Rough figures, taken from calculations and perturbed at random.

Within approximate PBE0, the transition level above valence band (+4/+3) for Li on Zn's site next to N on O's site in InGaZnO4 (P2/m, an ordered alloy) (remark: Li_Zn–N_O(+4) has rearranged away from the named sites; Li_Zn–N_O(+4) may not be converged) comes to 0.95 eV.
Q: What is the approximate HSE06 transition level above valence band (+3/+1) for a sulfur-on-oxygen substitution complexed with a chlorine-on-oxygen substitution (S_{O}–Cl_{O}) in beta-gallium sesquioxide? A: about 1.33 eV.
Within the approximate r²SCAN approximation, the transition level above valence band (+2/0) for an oxygen vacancy (V_{O}) in disilicon dinitride oxide (Cmc2_1) takes the value 0.28 eV.
Approximate HSE06 predicts the transition level above valence band (-2/-3) for B on Be's site next to F on O's site in wurtzite BeO (P63mc) (remark: B_Be–F_O(-3) can rearrange into a lower defect; B_Be–F_O can rearrange into a lower defect) to be 8.08 eV.
Using approximate PBE0, we find that the transition level above valence band (0/-1) for La on Al's site next to Mg on Al's site in α-Al2O3 (R-3c) is 1.76 eV.
Going by approximate HSE06, the transition level above valence band (0/-1) for a fluorine interstitial complexed with a barium-on-hafnium substitution (F_{i}–Ba_{Hf}) in m-hafnium(IV) oxide (remark: Ba_Hf–F_i can rearrange into a lower defect) should be about 0.70 eV.
At the approximate r²SCAN level, the transition level above valence band (+2/+1) for an yttrium-on-hafnium substitution complexed with a lanthanum-on-hafnium substitution (Y_{Hf}–La_{Hf}) in ferroelectric orthorhombic hafnium(IV) oxide (remark: the host may rearrange around La_Hf–Y_Hf(+2); the host may rearrange around La_Hf–Y_Hf(+1)) is about -0.2 eV.
We consider a substitutional palladium atom (Pd_{Si}) in elemental silicon, for which the approximate HSE06 transition level above valence band (+1/0) is about 0.00 eV.
